Properties predicted by machine learning for possibly hypothetical materials.

Crystal, Space group, Theory, Remark, Maximum zone-center phonon frequency (no LO-TO splitting) [cm^-1]
CsCuF4·H2O, C2/c, ML-r²SCAN+U, without LO-TO splitting, 3775
ScNb3Ga3SeO13, P1, ML-r²SCAN+rVV10, without LO-TO splitting, 831
Zr2Ge, I4/mcm, ML-r²SCAN, without LO-TO splitting, 261
Ni3FeTe4, P-43m, ML-r²SCAN+U, without LO-TO splitting, 242
Hg2Cd3SeS4, I-4m2, ML-r²SCAN+rVV10, without LO-TO splitting, 288
Sc3GaN4, P-1, ML-r²SCAN, without LO-TO splitting, 694
Mg2ZnCrH12N22, P21, ML-r²SCANh, without LO-TO splitting, 3669
MnBiNbO5, P-1, ML-r²SCAN+U, without LO-TO splitting, 858